Machine-learning estimates, not calculations

niobium disilicide (0001)/arsenic triselenide (010) by ML-predicted r²SCAN+rVV10 (remark: this method failed a lab check: work of separation) -> W_sep 1.17 J m⁻²
magnesium gallate (001) covered by zinc (0001) by ML-predicted r²SCAN+rVV10 (remark: this method failed a lab check: a work of adhesion's change between two substrates) -> W_sep 0.57 J m⁻²
zirconium (101̄1)/Ti₆Ge₅ (110) by ML-predicted r²SCAN+rVV10 -> W_sep 3.86 J m⁻²
YGe (111)/platinum digermanide (010) by ML-predicted r²SCAN+rVV10 -> W_sep 2 J m⁻²
Ti₅Al₂C₃ (0001)/AlGaN₂ (010) [wurtzite (10-10)] by ML-predicted r²SCAN+rVV10 (remark: this method failed a lab check: work of separation) -> W_sep 4.03 J m⁻²
Ba₃As₂O₈ (011̄2)/cubic gallium nitride (110) by ML-predicted r²SCAN+rVV10 -> W_sep 1.09 J m⁻²
Mo₂GaC (101̄2)/titanium dioxide (100) (P4₂/mnm) by ML-predicted r²SCAN+rVV10 (remark: this method failed a lab check: work of separation) -> W_sep 1.5 J m⁻²
tetragonal molybdenum dioxide (100)/Ru₇B₃ (0001) by ML-predicted r²SCAN+rVV10 -> W_sep 2.37 J m⁻²
CuZn(110) on NbN(001) (rock salt structure) by ML-predicted r²SCAN+rVV10 (remark: this method has passed no lab check, and failed one on pairs that react) -> W_sep 1.81 J m⁻²
Pnma FeB(110) on F-43m ZnTe(100) by ML-predicted r²SCAN+rVV10 (remark: this method failed a lab check: work of separation) -> W_sep 0.98 J m⁻²
palladium sulfide (001)/lead chlorofluoride (001) by ML-predicted r²SCAN+rVV10 -> W_sep 0.45 J m⁻²
Fm-3m TiC(100) on I4/mmm SrGa4(103) by ML-predicted r²SCAN+rVV10 -> W_sep 1.5 J m⁻²